# ML estimates for materials that may not exist (not calculations)

Calculations on a ZrSi$_2$ (010)/RbHoS$_2$ (0001) stack with ML-r²SCAN+rVV10 yield a shortest nearest-neighbour distance across the interface of 3.56 angstrom.